{"compound": "CoNiF4", "space_group": "Cmmm", "method": "ML-HSE06", "electronic permittivity": 2.41}